{"compound": "hexagonal In4Ir2Yb3(11-21) slab", "space_group": "P-6", "method": "an ML model of the study of adsorption in HSE06 (starting from r2SCAN+rVV10's structures)", "E_ads(O) from HSE06 [eV]": -1.02}
{"compound": "orthorhombic Ir2AsO5", "space_group": "Immm", "method": "ML-r2SCAN+rVV10", "compression modulus [GPa]": 184}
{"compound": "Bi6SnSe10", "space_group": "R-3m", "system": "(0001) surface, from the bulk band edges", "method": "ML-r²SCAN", "valence band maximum below the vacuum level [eV]": 5.62}
{"compound": "cubic AgZn(100) slab", "space_group": "Pm-3m", "method": "ML-RPBE", "adsorption energy of atomic chlorine at the GGA-RPBE level [eV]": -1.02}
{"compound": "P63/mmc LaSeF(0001) on R-3m LaCuO2(01-12)", "method": "ML-r2SCAN+rVV10 with HSE06 band edges", "ΔEv (LaSeF relative to LaCuO2) [eV]": 0.65}
{"compound": "rhombohedral TlSb2Te4", "space_group": "R-3m", "method": "ML-r2SCAN+rVV10", "predicted E_gap [eV]": 0.00}
{"compound": "monoclinic ZnLi2F4", "space_group": "C2/m", "method": "ML-r²SCAN", "mh* [m_e]": 3.8}
{"compound": "orthorhombic Cr2NdFrO8", "space_group": "Pbcn", "system": "substitutional Mg impurity at the Nd site (Mg_Nd), in the growth regime where the defect forms most readily", "method": "ML-r2SCAN with HSE06 band edges", "remark": "further charges may be stable", "formation energy with the Fermi level at midgap [eV]": 1.57}